Estimates, from a fitted model

compound | ML-estimated melting point [K]
LuGe₂ = 1446
Ba₂Cu(CoO₂)₆ = 1561
InCl3 [C2/m] = 680
Na₉La₃NiI₂₀ = 763
PtPb₂ = 908
SiAu = 958
Fe₃P₀.₃₁S₀.₆₉ = 1261
InPb₂Br₄I₃ = 605